ML estimates.

formula; space group; system; method; remark; result
Ba2Ga3Cu24Ni6; I4/mmm; -; ML-r2SCAN; -; shear modulus 42.8 GPa
Al0.6875Ga0.3125Sb/In0.125Al0.0625Ga0.8125As0.0625Sb0.9375 on GaSb(001); -; -; ML-HSE06 + SOC; this method failed a lab check; valence band lineup (Al₀.₆₈₇₅Ga₀.₃₁₂₅Sb measured from In₀.₁₂₅Al₀.₀₆₂₅Ga₀.₈₁₂₅As₀.₀₆₂₅Sb₀.₉₃₇₅) -0.28 eV
vanadium oxide (V₂O₅); No. 9; Co at the vanadium position, growth conditions giving the lowest defect formation energy; ML-r2SCAN with HSE06 band edges; further charges may be stable; energy of defect formation with the Fermi level at the gap centre 2.56 eV
Ag₂CdSiSe₂Te₂; No. 5; (100) surface plane; an ML model of the study of adsorption in HSE06 (starting from r2SCAN's structures); -; energy of chlorine adsorption with the Heyd–Scuseria–Ernzerhof (HSE06) functional 0.39 eV
bismuth in tantalum at 650 K; -; -; ML-r2SCAN; -; ΔG_seg (bulk → GB) -0.73 eV
Cu-Ni-Pt-Au compound Cu₁₁Ni₆Pt₄Au₈; No. 47; -; ML-r2SCAN; -; E_form -0.03 eV/atom
calcium hydride (CaH₂); No. 62; Na at the Ca position, growth conditions giving the lowest defect formation energy; ML-r2SCAN with HSE06 band edges; further charges may be stable; energy of defect formation with the Fermi level at the gap centre 1.32 eV
SbS₂; No. 12; Sb and S on each other's sites, charge: 0; ML-r2SCAN+rVV10; -; site-exchange energy for two neighboring atoms 2.18 eV
scandium gallium vanadium oxide (Sc₂GaVO₆); No. 146; -; ML-r2SCAN+U; -; hole eff. mass 16.4 mₑ
Mg₆Ge₂Si; No. 71; -; ML-r2SCAN; -; static dielectric constant 19.9
sodium ytterbium sulfide (NaYbS₂); No. 166; (0001) surface plane; ML-r2SCAN; -; work function φ 2.96 eV
Ba₃Sr₃Zn₆Ge₂Pd₄; No. 99; -; ML-r2SCAN; -; shear modulus 17.4 GPa
CsLiHfInSe₅; No. 2; (001) surface plane; ML-r2SCAN; -; adsorption energy E_ads of H at the r2SCAN level 0.04 eV
rubidium gadolinium molybdenum oxide (RbGdMo₂O₈); No. 126; -; ML-r2SCAN; -; hole eff. mass 4.5 mₑ
Al₀.₁₂₅Ga₀.₈₇₅Sb/In₀.₈₁₂₅Ga₀.₁₈₇₅As₀.₁₈₇₅P₀.₈₁₂₅ heterojunction (substrate: Hg₀.₆₈₇₅Cd₀.₃₁₂₅Se(001)); -; -; ML-HSE06 + SOC; this method failed a lab check; valence band lineup (Al₀.₁₂₅Ga₀.₈₇₅Sb measured from In₀.₈₁₂₅Ga₀.₁₈₇₅As₀.₁₈₇₅P₀.₈₁₂₅) 0.59 eV
Ba3InBi3; P63/m; In vacancy, in the growth that favours it most; ML-r2SCAN with HSE06 band edges; further charges may be stable; energy of defect formation with the Fermi level at the gap centre 1.33 eV
YCoBi2; P4/nmm; (111) surface; ML-r2SCAN+rVV10; -; work function φ 4.05 eV
Mg-Au-In compound Mg₅AuIn₄; No. 123; (001) surface plane; ML-r2SCAN; -; surface formation energy 0.64 J m-2
scandium vanadium nitride (ScV₃N₂); No. 194; (10-10) surface plane; an ML model of the study of adsorption in HSE06 (starting from r2SCAN's structures); -; energy of hydrogen adsorption with the Heyd–Scuseria–Ernzerhof (HSE06) functional -1.10 eV
a-SiO₂/(Na,Eu)Ox/a-HfO₂ (Na:Eu = 75:25 in the interlayer); -; -; ML-r2SCAN; "a learned potential made the glass; this method failed a lab check; the HfO2 is largely crystalline"; change in threshold voltage -1.346 V
HfSi2; P6222; (11-21) surface; ML-r2SCAN; -; surface formation energy 1.68 J m-2
P63/mmc MoS2(0001) on C2/m SrBi2O4(100); -; -; ML-r2SCAN+rVV10 with HSE06 band edges; -; valence band lineup (MoS₂ measured from SrBi₂O₄) -0.03 eV
film of Ni₃B on c-BN(001); -; -; ML-r2SCAN; -; interface energy E_int 4.10 J m-2
amorphous Zn₁₇.₆In₁₄.₈Ca₁₃.₉O₅₃.₇; -; -; ML-r2SCAN+rVV10; a learned potential made the glass; formation energy -2.05 eV/atom
SiBe₃; No. 221; (221) surface plane; ML-PBEsol; -; work function φ 4.44 eV
CuInS₂(101) (I-42d)/InP(111)A (F-43m) stack, lattice match 2; -; -; ML-r2SCAN+rVV10 with HSE06 band edges; -; valence band lineup (CuInS₂ measured from InP) 0.02 eV
O in Al at 750 K; -; -; ML-r2SCAN; -; ΔG_seg (bulk → GB) -0.30 eV
BeCu on CdSe(000-1); -; -; ML-r2SCAN; -; interface energy E_int 0.89 J m-2
K₂Sr₁₂IO₁₂F; No. 148; (01-12) surface plane; ML-r2SCAN; -; valence band maximum below the vacuum level 3.47 eV
SrCaCuGeSi₂; No. 69; -; ML-r2SCAN; -; predicted energy band gap 0.00 eV
Ca9YCu8O16Cl4; Cmmm; -; ML-r2SCAN; -; plasma energy 1.64 eV
NaTaO₃/BaTiO₃ heterojunction (substrate: PbTiO₃(001)); -; -; an ML model of a dielectric-dependent hybrid + SOC; this method failed a lab check; valence band lineup (NaTaO₃ measured from BaTiO₃) -0.53 eV